## MnNa6BaF10 in P4/nbm, no. 125
ML-r2SCAN+rVV10 results
m_h*: 21.9 mₑ

## Bi3EuO6(210) surface in Pa-3, no. 205
ML-r²SCAN results
ionization potential: 4.83 eV

## PtRe on amorphous ZrO2
ML-r²SCAN results
remark: a learned potential made the glass
work of separation W_sep without relaxation: 2.05 J m-2

## Y2SiS5 in C2/c
ML-HSE06 results
ε_∞: 5.48

## SrAu5 in P6/mmm, (21-31) surface
ML-r²SCAN results
work function Φ: 4.12 eV

## AlGaN (18.75% Al)/Mg0.125Cd0.1875Zn0.6875O heterojunction grown on ZnO(0001)
ML-HSE06 + SOC results
remark: this method failed a lab check
conduction-band offset (Mg0.125Cd0.1875Zn0.6875O minus Al0.1875Ga0.8125N): -0.80 eV

## La2Pt3Ga in Fmmm, (001) surface
ML-r²SCAN results
E_ad of F using r²SCAN: -2.59 eV

## In0.1875Ga0.8125As0.5625P0.4375/Al0.4375Ga0.5625As on Ge(110)
ML-HSE06 + SOC results
remark: this method failed a lab check
valence-band offset (In0.1875Ga0.8125As0.5625P0.4375 minus Al0.4375Ga0.5625As): 0.08 eV

## Ta3PdIn2 in R-3m, no. 166
ML-r²SCAN results
shear modulus: 61 GPa

## ZnCsCl3(001) surface in P2_1/c, no. 14
ML-r2SCAN+rVV10 results
surface formation energy: 0.19 J m-2

## MoWSrO7 in Pca2_1, no. 29
ML-r²SCAN results
isotopically pure average lattice thermal conductivity at 300 K (r2SCAN, BTE): 1.02 W m⁻¹ K⁻¹

## LaAsTe (100) covered by aluminum (111)
ML-r2SCAN+rVV10 results
remark: this method failed a lab check
ideal work of separation: 0.80 J m-2